Neural-network predictions for known or invented materials (not simulated directly).

RuNb8 in I4/mmm was studied in ML-r2SCAN, where its permittivity at 633 nm (ε1) equals -7.1.